Estimates from a network trained on simulations for known or invented materials (not calculations):

When the (001) face of Nb2RhPt (I4/mmm, tetragonal) is calculated with ML-r2SCAN, the WF is 4.45 eV. We ran ML-r2SCAN+rVV10 with HSE06 band edges on N on the S site in Zn4(P2S6)3 (C2/m, monoclinic) (defect formation energy minimized over growth conditions) (remark: further charges may be stable) and found that its E_form (E_F at midgap) is 1.51 eV. We ran ML-r2SCAN+rVV10 with HSE06 band edges on Fd-3m NdPt2(110) on P42/mbc SeO2(100) (remark: this method failed a lab check; 4f levels left out) and found that its electron Schottky barrier is 2.03 eV. When an Ag3Sn(100) contact to KNdS2(0001) is calculated with ML-r2SCAN+rVV10 with HSE06 band edges (remark: this method failed a lab check; 4f levels left out), the electron Schottky barrier is 2.81 eV.